Surrogate-model predictions (not simulated directly)

## interface of GaAs with InGaAs (6.25% In), coherently strained to (110)-oriented GaAs
ML-HSE06 + spin-orbit coupling results
remark: this method failed a lab check
valence band step from the second layer to the first layer: 0.0 eV

## interface of InGaAs (81.25% In) with InAlAs (56.25% In), coherently strained to (001)-oriented GaSb
ML-HSE06 + spin-orbit coupling results
remark: this method failed a lab check
valence band step from the second layer to the first layer: 0.1 eV

## interface of AlAsSb (62.5% Sb) with CdSSe (37.5% Se), coherently strained to (001)-oriented GaSb
ML-HSE06 + spin-orbit coupling results
remark: this method failed a lab check
valence band step from the second layer to the first layer: 1.2 eV

## interface of AlAsSb (93.75% Sb) with AlAsSb (50% Sb), coherently strained to (001)-oriented Si<sub>0.25</sub>Ge<sub>0.75</sub>
ML-HSE06 + spin-orbit coupling results
remark: this method failed a lab check
valence band step from the second layer to the first layer: 0.5 eV

## InAs/GaAs0.8125P0.1875 on GaAs(001)
ML-HSE06 + spin-orbit coupling results
remark: this method failed a lab check
valence band step from the second layer to the first layer: 0.4 eV

## interface of InGaP (31.25% In) with GaSb, coherently strained to (110)-oriented In<sub>0.25</sub>Al<sub>0.75</sub>P
ML-HSE06 + spin-orbit coupling results
remark: this method failed a lab check
valence band step from the second layer to the first layer: -1.6 eV

## interface of In<sub>0.5</sub>Al<sub>0.125</sub>Ga<sub>0.375</sub>P with InAlP (81.25% In), coherently strained to (001)-oriented GaSb
ML-HSE06 + spin-orbit coupling results
remark: this method failed a lab check
valence band step from the second layer to the first layer: 0.2 eV

## interface of ZnSeTe (56.25% Te) with In<sub>0.5</sub>Al<sub>0.5</sub>As<sub>0.6875</sub>Sb<sub>0.3125</sub>, coherently strained to (001)-oriented GaSb
ML-HSE06 + spin-orbit coupling results
remark: this method failed a lab check
valence band step from the second layer to the first layer: -0.3 eV

## interface of GaSb with InGaSb (68.75% In), coherently strained to (001)-oriented InP
ML-HSE06 + spin-orbit coupling results
remark: this method failed a lab check
valence band step from the second layer to the first layer: -0.2 eV

## interface of InP with AlAsSb (37.5% Sb), coherently strained to (110)-oriented InP
ML-HSE06 + spin-orbit coupling results
remark: this method failed a lab check
valence band step from the second layer to the first layer: -0.4 eV

## interface of Al<sub>0.25</sub>Ga<sub>0.75</sub>As<sub>0.6875</sub>P<sub>0.3125</sub> with Ge, coherently strained to (001)-oriented GaP
ML-HSE06 + spin-orbit coupling results
remark: this method failed a lab check
valence band step from the second layer to the first layer: -1.0 eV

## interface of InAsP (25% P) with GaPSb (18.75% Sb), coherently strained to (001)-oriented InP
ML-HSE06 + spin-orbit coupling results
remark: this method failed a lab check
valence band step from the second layer to the first layer: -0.2 eV

## interface of In<sub>0.9375</sub>Al<sub>0.0625</sub>As<sub>0.9375</sub>Sb<sub>0.0625</sub> with AlP, coherently strained to (001)-oriented GaSb
ML-HSE06 + spin-orbit coupling results
remark: this method failed a lab check
valence band step from the second layer to the first layer: 0.4 eV

## GaAs0.4375Sb0.5625/In0.5Ga0.5As0.375Sb0.625 on InP0.5625Sb0.4375(001)
ML-HSE06 + spin-orbit coupling results
remark: this method failed a lab check
valence band step from the second layer to the first layer: 0.1 eV

## interface of In<sub>0.375</sub>Al<sub>0.5</sub>Ga<sub>0.125</sub>As with HgCdSe (18.75% Hg), coherently strained to (001)-oriented GaSb
ML-HSE06 + spin-orbit coupling results
remark: this method failed a lab check
valence band step from the second layer to the first layer: 0.6 eV

## interface of In<sub>0.375</sub>Al<sub>0.1875</sub>Ga<sub>0.4375</sub>N with InAlN (6.25% In), coherently strained to (0001)-oriented GaN
ML-HSE06 + spin-orbit coupling results
remark: this method failed a lab check
valence band step from the second layer to the first layer: 0.8 eV

## interface of CdMgTe (18.75% Cd) with CdTe, coherently strained to (001)-oriented Zn<sub>0.1875</sub>Cd<sub>0.8125</sub>Te
ML-HSE06 + spin-orbit coupling results
remark: this method failed a lab check
valence band step from the second layer to the first layer: -0.6 eV

## interface of CdSe with In<sub>0.375</sub>Al<sub>0.5</sub>Ga<sub>0.125</sub>As, coherently strained to (001)-oriented GaSb
ML-HSE06 + spin-orbit coupling results
remark: this method failed a lab check
valence band step from the second layer to the first layer: -0.8 eV

## interface of In<sub>0.375</sub>Ga<sub>0.625</sub>As<sub>0.875</sub>Sb<sub>0.125</sub> with GaAsSb (68.75% Sb), coherently strained to (001)-oriented In<sub>0.75</sub>Al<sub>0.25</sub>P
ML-HSE06 + spin-orbit coupling results
remark: this method failed a lab check
valence band step from the second layer to the first layer: -0.5 eV

## interface of In<sub>0.3125</sub>Ga<sub>0.6875</sub>As<sub>0.375</sub>P<sub>0.625</sub> with Si, coherently strained to (001)-oriented Si<sub>0.75</sub>Ge<sub>0.25</sub>
ML-HSE06 + spin-orbit coupling results
remark: this method failed a lab check
valence band step from the second layer to the first layer: 0.2 eV

## interface of In<sub>0.3125</sub>Ga<sub>0.6875</sub>As<sub>0.75</sub>Sb<sub>0.25</sub> with InGaAs (62.5% In), coherently strained to (110)-oriented InP
ML-HSE06 + spin-orbit coupling results
remark: this method failed a lab check
valence band step from the second layer to the first layer: 0.2 eV

## GaAs0.0625Sb0.9375/InP on InP(110)
ML-HSE06 + spin-orbit coupling results
remark: this method failed a lab check
valence band step from the second layer to the first layer: 1.3 eV

## interface of InGaAs (81.25% In) with In<sub>0.375</sub>Al<sub>0.625</sub>As<sub>0.4375</sub>Sb<sub>0.5625</sub>, coherently strained to (001)-oriented InP
ML-HSE06 + spin-orbit coupling results
remark: this method failed a lab check
valence band step from the second layer to the first layer: -0.3 eV

## Hg0.5Mg0.5Te/AlSb on GaSb(001)
ML-HSE06 + spin-orbit coupling results
remark: this method failed a lab check
valence band step from the second layer to the first layer: -0.2 eV

## interface of ZnSe with In<sub>0.4375</sub>Al<sub>0.0625</sub>Ga<sub>0.5</sub>P, coherently strained to (001)-oriented GaAs
ML-HSE06 + spin-orbit coupling results
remark: this method failed a lab check
valence band step from the second layer to the first layer: -0.4 eV

## InAs/In0.375Al0.3125Ga0.3125As on InP(001)
ML-HSE06 + spin-orbit coupling results
remark: this method failed a lab check
valence band step from the second layer to the first layer: 0.3 eV

## interface of AlGaAs (43.75% Al) with Al<sub>0.5625</sub>Ga<sub>0.4375</sub>As<sub>0.3125</sub>P<sub>0.6875</sub>, coherently strained to (110)-oriented In<sub>0.048</sub>Ga<sub>0.952</sub>As
ML-HSE06 + spin-orbit coupling results
remark: this method failed a lab check
valence band step from the second layer to the first layer: 0.3 eV

## In0.3125Ga0.6875As0.3125Sb0.6875/AlAs0.1875Sb0.8125 on InP(001)
ML-HSE06 + spin-orbit coupling results
remark: this method failed a lab check
valence band step from the second layer to the first layer: 0.4 eV

## ZnS0.6875Te0.3125/MgS on GaAs(001)
ML-HSE06 + spin-orbit coupling results
remark: this method failed a lab check
valence band step from the second layer to the first layer: 2.0 eV

## interface of HgZnS (50% Hg) with AlAsP (62.5% P), coherently strained to (001)-oriented AlAs<sub>0.9375</sub>P<sub>0.0625</sub>
ML-HSE06 + spin-orbit coupling results
remark: this method failed a lab check
valence band step from the second layer to the first layer: -0.4 eV

## InAs0.375P0.625/ZnS0.25Te0.75 on GaSb(001)
ML-HSE06 + spin-orbit coupling results
remark: this method failed a lab check
valence band step from the second layer to the first layer: 0.0 eV

## In0.6875Ga0.3125P/In0.875Ga0.125As0.1875P0.8125 on InP(110)
ML-HSE06 + spin-orbit coupling results
remark: this method failed a lab check
valence band step from the second layer to the first layer: 0.0 eV